According to ML-DFT-r2SCAN, a lanthanum/AlGaSb2(001) Schottky junction has an interface energy of -3.19 J/m². At the ML-DFT-r2SCAN level, a cobalt monosilicide/aluminum nitride (0001) Schottky junction shows an interface energy of 2.61 J/m². At the ML-DFT-r2SCAN level, a hafnium nitride/H-terminated diamond(001) Schottky junction shows an interface energy of 1.59 J/m². At the ML-DFT-r2SCAN level, ScSb on AlSb(110) shows an interface energy of 0.69 J/m².